At the ML-r²SCAN with HSE06 band edges level, La on Ca's site in Ca2Ge (Pnma) (remark: further charges may be stable) shows a (0/-) thermodynamic transition level below the conduction band edge of 0.01 eV. According to ML-r²SCAN+rVV10 with HSE06 band edges, a vanadium dopant on a Ga site in As4Ga3In (P-43m, No. 215) (remark: further charges may be stable) has a (0/-) thermodynamic transition level below the conduction band edge of 0.01 eV. At the ML-r²SCAN with HSE06 band edges level, the point defect As_i in As2BaNa4 (R-3m, No. 166) (remark: further charges may be stable) shows a (0/-) thermodynamic transition level below the conduction band edge of 0.39 eV. According to ML-r²SCAN+rVV10 with HSE06 band edges, P vacancy in ZnSnAsP (I212121) (remark: further charges may be stable) has a (0/-) thermodynamic transition level below the conduction band edge of 0.49 eV. According to ML-r²SCAN+rVV10 with HSE06 band edges, the point defect N_Te in AgInTe3Zn (Cm, No. 8) (remark: further charges may be stable) has a (0/-) thermodynamic transition level below the conduction band edge of 1.05 eV. According to ML-hybrid DFT (HSE06), the point defect H_i in Al3Ca3NbO14Si2 (P321, No. 150) (remark: further charges may be stable) has a (0/-) thermodynamic transition level below the conduction band edge of 0.85 eV. At the ML-r²SCAN+rVV10 with HSE06 band edges level, the point defect As_Se in GaSe (R3m, No. 160) (remark: further charges may be stable) shows a (0/-) thermodynamic transition level below the conduction band edge of 1.76 eV. At the ML-r²SCAN with HSE06 band edges level, the point defect Sb_Se in Se5Th2 (Pbcn, No. 60) (remark: further charges may be stable) shows a (0/-) thermodynamic transition level below the conduction band edge of 1.30 eV. According to ML-r²SCAN with HSE06 band edges, the point defect O_Se in B4Se13Sn2 (P21/c, No. 14) (remark: further charges may be stable) has a (0/-) thermodynamic transition level below the conduction band edge of 0.35 eV. At the ML-hybrid DFT (HSE06) level, the point defect N_O in O6SbSr2Tl (R-3, No. 148) (remark: further charges may be stable) shows a (0/-) thermodynamic transition level below the conduction band edge of 0.52 eV. According to ML-hybrid DFT (HSE06), the point defect Sn_Bi in Bi2Se3 (R-3m, No. 166) (remark: further charges may be stable) has a (0/-) thermodynamic transition level below the conduction band edge of 0.40 eV. According to ML-hybrid DFT (HSE06), the point defect V_As in As2Te3 (R-3m, No. 166) (remark: further charges may be stable) has a (0/-) thermodynamic transition level below the conduction band edge of 0.50 eV. According to ML-r²SCAN with HSE06 band edges, the point defect O_i in BaCa2Mg9O12 (Cm, No. 8) (remark: further charges may be stable) has a (0/-) thermodynamic transition level below the conduction band edge of 2.60 eV. At the ML-DD-RSH-CAM level, P vacancy in Ru2AlP (P21) (remark: further charges may be stable) shows a (0/-) thermodynamic transition level below the conduction band edge of 0.45 eV. At the ML-r²SCAN with HSE06 band edges level, the point defect Pd_Te in O6PdRaTe (P312, No. 149) (remark: further charges may be stable) shows a (0/-) thermodynamic transition level below the conduction band edge of 1.81 eV. According to ML-r²SCAN with HSE06 band edges, the point defect V_Zr in HfO4Zr (P-1, No. 2) (remark: further charges may be stable) has a (0/-) thermodynamic transition level below the conduction band edge of 3.78 eV. According to ML-hybrid DFT (HSE06), H on O's site in TlLaW2O8 (P2) (remark: further charges may be stable) has a (0/-) thermodynamic transition level below the conduction band edge of 0.44 eV. According to ML-hybrid DFT (HSE06), the point defect N_As in AsBiIr2Ti2 (Pm, No. 6) (remark: further charges may be stable) has a (0/-) thermodynamic transition level below the conduction band edge of 0.74 eV. At the ML-DD-RSH-CAM level, the point defect V_Te in Cu2GeHgTe4 (Pmn21, No. 31) (remark: further charges may be stable) shows a (0/-) thermodynamic transition level below the conduction band edge of 0.09 eV. At the ML-hybrid DFT (HSE06) level, the point defect V_S in S2W (P63/mmc, No. 194) (remark: further charges may be stable) shows a (0/-) thermodynamic transition level below the conduction band edge of 0.38 eV. According to ML-DD-RSH-CAM, the point defect In_Cd in Ag2CdSiTe4 (I-42m, No. 121) (remark: further charges may be stable) has a (0/-) thermodynamic transition level below the conduction band edge of 0.07 eV. According to ML-hybrid DFT (HSE06), the point defect V_Pd in Cs2Pd3Se4 (Fddd, No. 70) (remark: further charges may be stable) has a (0/-) thermodynamic transition level below the conduction band edge of 0.84 eV. At the ML-r²SCAN+rVV10 with HSE06 band edges level, the point defect Mo_Cd in AlCdSbTe (R3m, No. 160) (remark: further charges may be stable) shows a (0/-) thermodynamic transition level below the conduction band edge of 0.34 eV. At the ML-r²SCAN+rVV10 with HSE06 band edges level, the point defect O_F in CH10AlFN2O6P2 (Cmcm, No. 63) (remark: further charges may be stable) shows a (0/-) thermodynamic transition level below the conduction band edge of 4.66 eV. At the ML-hybrid DFT (HSE06) level, the point defect N_Se in GeSe4Sr2 (Ama2, No. 40) (remark: further charges may be stable) shows a (0/-) thermodynamic transition level below the conduction band edge of 1.86 eV. At the ML-DD-RSH-CAM level, the point defect Cl_O in I6Li2O18Pt (P3, No. 143) (remark: further charges may be stable) shows a (0/-) thermodynamic transition level below the conduction band edge of 1.30 eV. At the ML-hybrid DFT (HSE06) level, Zn on Se's site in Zn4TeSe3 (P-43m) (remark: further charges may be stable) shows a (0/-) thermodynamic transition level below the conduction band edge of 0.31 eV. According to ML-DD-RSH-CAM, the point defect V_As in AsPSiZn (I212121, No. 24) (remark: further charges may be stable) has a (0/-) thermodynamic transition level below the conduction band edge of 0.89 eV. According to ML-DD-RSH-CAM, V on Mo's site in BaMo4O8(PO4)2 (I-42m) (remark: further charges may be stable) has a (0/-) thermodynamic transition level below the conduction band edge of 1.33 eV. According to ML-r²SCAN+rVV10 with HSE06 band edges, C on As's site in Rb2SrAs4 (Fdd2) (remark: further charges may be stable) has a (0/-) thermodynamic transition level below the conduction band edge of 0.19 eV.